Calculated results with some random noise added

silicon, substitutional indium dopant neighboring a substitutional platinum dopant
functional: approximate HSE06
binding energy of the complex (In_Si[-1] + Pt_Si[0] → (In_Si–Pt_Si)[-1], isolated defects minus complex): 0.27 eV

ordered Hf0.5Zr0.5O2 in Pc, magnesium substituting for hafnium neighboring tungsten substituting for hafnium, alloy with ordered site occupancy
functional: approximate HSE06
binding energy of the complex (Mg_Hf[-2] + W_Hf[+2] → (Mg_Hf–W_Hf)[0], isolated defects minus complex): 1.37 eV

gallium arsenide, zinc substituting for gallium neighboring a vacancy on the gallium sublattice
functional: approximate HSE06
remark: the host may rearrange around Zn_Ga–v_Ga(-1); Zn_Ga–v_Ga can rearrange into a lower defect; v_Ga can rearrange into a lower defect
binding energy of the complex (Zn_Ga[-1] + V_Ga[0] → (Zn_Ga–V_Ga)[-1], isolated defects minus complex): 0.05 eV

cuprous oxide in Pn-3m, oxygen divacancy
functional: approximate HSE06
binding energy of the complex (V_O[0] + V_O[0] → (V_O–V_O)[0], isolated defects minus complex): -0.15 eV

germanium, antimony–vacancy pair
functional: approximate HSE06
binding energy of the complex (EF at the CBM, isolated defects minus complex): 1.32 eV

monoclinic hafnium oxide, carbon substituting for oxygen neighboring tin substituting for hafnium
functional: approximate HSE06
binding energy of the complex (C_O[+4] + Sn_Hf[0] → (C_O–Sn_Hf)[+4], isolated defects minus complex): 0.9 eV

gallium nitride, iron substituting for gallium neighboring a vacancy on the gallium sublattice
functional: approximate HSE06
binding energy of the complex (Fe_Ga[0] + V_Ga[+1] → (Fe_Ga–V_Ga)[+1], isolated defects minus complex): -0.08 eV

IGZO in P2/m, oxygen–zinc divacancy, alloy with ordered site occupancy
functional: approximate HSE06
binding energy of the complex (V_O[+2] + V_Zn[-2] → (V_O–V_Zn)[0], isolated defects minus complex): 1.98 eV

A-lanthanum oxide, silicon substituting for lanthanum neighboring a vacancy on the oxygen sublattice
functional: approximate HSE06
remark: the host may rearrange around Si_La–v_O(-3)
binding energy of the complex (EF at the CBM, isolated defects minus complex): 1.04 eV

alpha-quartz SiO2 in P3221, Ge on Si's site next to S on O's site
functional: approximate HSE06
binding energy of the complex (Ge_Si[0] + S_O[+1] → (Ge_Si–S_O)[+1], isolated defects minus complex): 0.6 eV

monoclinic zirconia, titanium substituting for zirconium neighboring an interstitial fluorine atom
functional: approximate HSE06
remark: the host may rearrange around Ti_Zr–F_i(0); Ti_Zr–F_i can rearrange into a lower defect; the host may rearrange around F_i(0); F_i can rearrange into a lower defect
binding energy of the complex (neutral pair from neutral constituents, isolated defects minus complex): 0.57 eV

zircon (ZrSiO4), fluorine substituting for oxygen neighboring lanthanum substituting for zirconium
functional: approximate HSE06
binding energy of the complex (F_O[+1] + La_Zr[-1] → (F_O–La_Zr)[0], isolated defects minus complex): 0.58 eV

4H-silicon carbide, phosphorus substituting for silicon neighboring an interstitial oxygen atom
functional: approximate HSE06
binding energy of the complex (P_Si[+1] + O_i[0] → (P_Si–O_i)[+1], isolated defects minus complex): 0.35 eV

corundum (alumina), magnesium substituting for aluminum neighboring magnesium substituting for aluminum
functional: approximate HSE06
binding energy of the complex (Mg_Al[0] + Mg_Al[+1] → (Mg_Al–Mg_Al)[+1], isolated defects minus complex): 0.2 eV

wurtzite AlN in P63mc, Si on Al's site next to interstitial N
functional: approximate HSE06
remark: the host may rearrange around Si_Al–N_i(-2)
binding energy of the complex (EF at the CBM, isolated defects minus complex): 2.22 eV

beta-silicon nitride, hafnium substituting for silicon neighboring a silicon-on-nitrogen antisite
functional: approximate HSE06
binding energy of the complex (Hf_Si[0] + Si_N[-1] → (Hf_Si–Si_N)[-1], isolated defects minus complex): -0.16 eV

zinc-blende GaP in F-43m, Mg on Ga's site next to Mg on Ga's site
functional: approximate HSE06
binding energy of the complex (EF at the VBM, isolated defects minus complex): 0.41 eV

h-boron nitride, nitrogen-on-boron antisite neighboring oxygen substituting for nitrogen
functional: approximate HSE06
binding energy of the complex (EF at midgap, isolated defects minus complex): 1.26 eV

zinc telluride, nitrogen substituting for tellurium neighboring nitrogen substituting for tellurium
functional: approximate HSE06
binding energy of the complex (EF at the CBM, isolated defects minus complex): -0.46 eV